## Al6Mg3S4Te8 [R-3m, no. 166]
ML-r²SCAN+rVV10 results
B0: 28.9 GPa